Machine-learning estimates, not calculations

{"compound": "cubic LaSb(100) on hexagonal NbAu2(10-10)", "method": "ML-estimated r2SCAN+rVV10", "ideal work of separation [J m-2]": 2.58}
{"compound": "Pm-3m CsHgF3(110) on I-42d CuGaS2(110)", "method": "ML-estimated r2SCAN+rVV10", "ideal work of separation [J m-2]": 0.92}
{"compound": "monoclinic MoO2(10-1) on cubic FeNi3(111)", "method": "ML-estimated r2SCAN+rVV10", "ideal work of separation [J m-2]": 2.04}
{"compound": "Sr(001) coating on OsB2(110) (ruthenium diboride structure)", "method": "ML-estimated r2SCAN+rVV10", "remark": "this method has passed no lab check, and failed one on pairs that react", "ideal work of separation [J m-2]": 2.06}